A fitted model's guesses for known or invented materials.

1. Ba3Ge2 (Imm2, #44): ML-r2SCAN+rVV10 compression modulus 26.5 GPa